ML-r²SCANh gives Cs₂PbS₂ (P2₁/c, monoclinic) a formation energy of -1.08 eV/atom.
ML-DFT-r2SCAN gives CaRh3Si2 (Imma) a formation energy of -0.98 eV/atom.
ML-DFT-r2SCAN predicts that Cs₂Ca₂Pd₆Ru₅W₅ (Cmc2₁, orthorhombic) has a formation energy of -0.12 eV/atom.
ML-r²SCAN+rVV10 gives SrAc₁₅Tl₉Br₆ (Fdd2, orthorhombic) a formation energy of -0.99 eV/atom.
ML-DFT-r2SCAN gives Re₄Ir₃Ru (P6̄m2, hexagonal) a formation energy of -0.17 eV/atom.
ML-DFT-r2SCAN predicts that Sc8Ga2As (C2/m) has a formation energy of -0.51 eV/atom.
ML-r²SCAN+U gives GaV₂O₆ (P4₂nm, tetragonal) a formation energy of -2.33 eV/atom.
ML-rev-vdW-DF2 predicts that Sn₉Bi₄C₆H₆Ag₄I₅F₁₇ (P3, trigonal) has a formation energy of -1.22 eV/atom.
ML-r²SCAN+rVV10 predicts that Zr₂Zn (I4/mmm, tetragonal) has a formation energy of -0.19 eV/atom.
ML-r²SCAN+U+rVV10 predicts that LiRhGeO₄ (P6₃mc, hexagonal) has a formation energy of -1.68 eV/atom.
ML-optB86b-vdW predicts that Nb2Mo3 (I-4m2) has a formation energy of -0.07 eV/atom.
ML-DFT-r2SCAN gives Co₁₃Pt₃ (P2/m, monoclinic) a formation energy of -0.04 eV/atom.
ML-r²SCAN+rVV10 predicts that Na₂Pt₂S₅O₂ (P1̄, triclinic) has a formation energy of -0.92 eV/atom.
ML-r²SCAN+rVV10 gives PtO₂(PO₂)(PO₃) (P4₂, tetragonal) a formation energy of -1.74 eV/atom.
ML-DFT-r2SCAN predicts that Ra2TlAsO6 (Fm-3m) has a formation energy of -1.92 eV/atom.
ML-DFT-r2SCAN gives HfSnZr₂ (P6₃/mmc, hexagonal) a formation energy of -0.36 eV/atom.
ML-r²SCAN+U predicts that Li3V2O2(PO4)2 (P-1) has a formation energy of -2.58 eV/atom.
ML-DFT-r2SCAN gives BaNa₂Pd₂S₈O₂₉ (P1̄, triclinic) a formation energy of -1.49 eV/atom.
ML-DFT-r2SCAN gives La3Mg16In7Ag3 (P-62m) a formation energy of -0.29 eV/atom.
ML-DFT-r2SCAN gives KRb₃Bi₂O₅ (Cm, monoclinic) a formation energy of -1.46 eV/atom.
ML-r²SCAN+rVV10 predicts that YCl₃ (C2/m, monoclinic) has a formation energy of -2.64 eV/atom.
ML-DFT-r2SCAN gives BaThGa₂Pb₂ (P6̄m2, hexagonal) a formation energy of -0.54 eV/atom.
ML-DFT-r2SCAN predicts that Zn₃Ni₂PdRh₆Au₁₂ (P4/mmm, tetragonal) has a formation energy of -0.06 eV/atom.
ML-r²SCAN+rVV10 predicts that C20H34N4O4S2 (P-1) has a formation energy of -0.22 eV/atom.